Surrogate-model predictions

P63/mmc Ru(10-11) on Pnma BaI2(100) was studied in ML-estimated r2SCAN+rVV10 (remark: this method failed a lab check: work of separation), where its separation work equals 0.93 J/m2. Im-3m Fe(111) on R-3m TlErS2(0001) was studied in ML-estimated r2SCAN+rVV10 (remark: this method failed a lab check: work of separation), where its separation work equals 1.05 J/m2. a film of Ge(110) on CaSe(100) was studied in ML-estimated r2SCAN+rVV10, where its separation work equals 0.49 J/m2. a film of NiMnSb(111) on bcc W(110) was studied in ML-estimated r2SCAN+rVV10, where its separation work equals 3.97 J/m2. Within ML-estimated r2SCAN+rVV10, P-3m1 Ta2C(10-10) on Pbcn CaNb2O6(100) (remark: this method failed a lab check: work of separation) is found to have a separation work of 1.98 J/m2. Within ML-estimated r2SCAN+rVV10, a film of NbIr(110) on Ca2Ge(001) (remark: this method failed a lab check: work of separation) is found to have a separation work of 2.34 J/m2. a film of ThGe(100) on TiO(201) was studied in ML-estimated r2SCAN+rVV10, where its separation work equals 2.11 J/m2. a film of V(110) on PbSe(110) was studied in ML-estimated r2SCAN+rVV10 (remark: this method failed a lab check: work of separation), where its separation work equals 2.4 J/m2. Within ML-estimated r2SCAN+rVV10, a film of LaScO3(001) on SrHfO3(001) is found to have a separation work of 3.42 J/m2. Within ML-estimated r2SCAN+rVV10, a film of Ti3Ge(101) on Ti2O3(01-12) is found to have a separation work of 2.7 J/m2. a film of hexagonal La(0001) on Ni2In3(10-10) was studied in ML-estimated r2SCAN+rVV10, where its separation work equals 2.64 J/m2. Within ML-estimated r2SCAN+rVV10, Im-3m Nb(110) on Fm-3m KBr(100) (remark: this method failed a lab check: work of separation) is found to have a separation work of 0.4 J/m2. Within ML-estimated r2SCAN+rVV10, a film of LaS(100) on TaSb2(20-1) is found to have a separation work of 1.54 J/m2. a film of TiN(100) on ZnSe2(100) was studied in ML-estimated r2SCAN+rVV10 (remark: this method failed a lab check: work of separation), where its separation work equals 1.09 J/m2. the Sr(001)/CoSi2(110) interface was studied in ML-estimated r2SCAN+rVV10 (remark: this method has passed no lab check, and failed one on pairs that react), where its ideal work of separation (W_sep) equals 1.88 J/m2. the Rh(111)/ReO3(110) interface was studied in ML-estimated r2SCAN+rVV10 (remark: this method has passed no lab check, and failed one on pairs that react), where its ideal work of separation (W_sep) equals 0.88 J/m2. Within ML-estimated r2SCAN+rVV10, the Hf(0001)/Si-terminated Ti3SiC2(0001) interface (remark: this method has passed no lab check, and failed one on pairs that react) is found to have an ideal work of separation (W_sep) of 4.42 J/m2. a film of TiSb2(110) on CoGa(110) was studied in ML-estimated r2SCAN+rVV10, where its separation work equals 2.23 J/m2. Within ML-estimated r2SCAN+rVV10, a film of Mo(110) on Pd4Se(100) is found to have a separation work of 4.56 J/m2. Within ML-estimated r2SCAN+rVV10, the Pt3Sn(111)/B-terminated MgB2(10−14) interface (remark: this method has passed no lab check, and failed one on pairs that react) is found to have an ideal work of separation (W_sep) of 2.98 J/m2. a film of Ni(110) on Cu2CdGeTe4(001) was studied in ML-estimated r2SCAN+rVV10 (remark: this method failed a lab check: work of separation), where its separation work equals 1.91 J/m2. Within ML-estimated r2SCAN+rVV10, a film of TaS3(10-2) on Ni2In3(10-10) is found to have a separation work of 0.82 J/m2. Within ML-estimated r2SCAN+rVV10, P63/mmc PtSb(10-11) on I4/mmm NbGa3(001) is found to have a separation work of 2.41 J/m2. a film of Ca4As2O(001) on ZnV2O6(001) was studied in ML-estimated r2SCAN+rVV10, where its separation work equals 1.39 J/m2. Within ML-estimated r2SCAN+rVV10, a film of Cu3Au(111) on Zr2Ni(110) is found to have a separation work of 3.71 J/m2. Within ML-estimated r2SCAN+rVV10, a film of TaO2(110) on Ni2Si(100) is found to have a separation work of 1.87 J/m2. the Ru(0001)/WSi2(101) interface was studied in ML-estimated r2SCAN+rVV10 (remark: this method has passed no lab check, and failed one on pairs that react), where its ideal work of separation (W_sep) equals 4.6 J/m2. Within ML-estimated r2SCAN+rVV10, P6/mmm CoSn(0001) on P63/mmc Hf3Al3C5(0001) is found to have a separation work of 3.3 J/m2. CuZn(110) on SrMoO3(110) (cubic perovskite structure) was studied in ML-estimated r2SCAN+rVV10 (remark: this method has passed no lab check, and failed one on pairs that react), where its ideal work of separation (W_sep) equals 1.14 J/m2. Within ML-estimated r2SCAN+rVV10, a film of NaCl(100) on KGa3(112) is found to have a separation work of 0.28 J/m2. P63/mmc RhTe(10-11) on Pm-3m NbRh3(100) was studied in ML-estimated r2SCAN+rVV10, where its separation work equals 3.42 J/m2. Within ML-estimated r2SCAN+rVV10, a film of Ni3Si(110) on Bi12SiO20(110) (remark: this method failed a lab check: work of separation) is found to have a separation work of 1.88 J/m2.